Estimates, from a fitted model

Table. ML-estimated forbidden gap [electronvolts].
rubidium copper tantalum telluride RbCuTaTe₃: 0.44
La₀.₈₅Ce₀.₁₅CuTeO: 1.84
Mg3 Pd1 Se20 Zn15: 2.32
Cs2Na0.96Rb0.04ScCl6: 5.65
Rb₀.₈Cs₃.₂CuSb₂Cl₁₂: 1.31
Ce1 Na2 S8 V2: 1.31
gallium rubidium selenide Ga₁.₅₂Rb₀.₄₈Se₂.₁: 2.30
Al0.3Tl2InGa0.7Se4: 1.70
rubidium terbium oxide RbTbO₂: 5.03
Ag1 As1 P2 S6: 2.12
cesium lithium palladium bromide Cs₂Li₂Pd₃Br₁₆: 1.28
P2 Se1 Zr2 [P-3m1]: 1.17
praseodymium vanadium bismuth sulfide PrV₂BiS₈: 1.01
Bi₂Te₂.₉Se₀.₁: 0.19
Cl1 N1 Pd1: 1.56
O5 S1 Zr1 [Pnma]: 5.29
B5 Fe1 H2 O10: 3.27
Ba3 I4 S2 Zn1: 3.81
lanthanum aluminum copper sulfide La₃AlCuS₇: 2.55
SiSe1.7S0.3: 2.06
Sr₁.₃₆₄Mg₀.₄H₂.₅₂₉I: 3.28
rubidium platinum selenide Rb₂PtSe₂: 1.62
lithium gallium tin selenide LiGaSn₂Se₆: 2.13
Cl1 Sb1 Te1 [Pnma]: 1.48
zinc manganese sulfide Zn₀.₉₂Mn₀.₀₈S [F-43m]: 3.50
Cl1 Cs6 P1 S5: 3.16
cadmium indium iron sulfide CdIn₄FeS₈: 1.54
Cl8CuPd3: 1.80
As2 Ni2 O8 Zn1: 3.73
O1 P2 Sn1 Sr3 [I4mm]: 1.26
lanthanum gadolinium oxide La₀.₈₃Gd₁.₁₇O₃: 5.54
Mg0.58Mn0.42SiN2: 3.92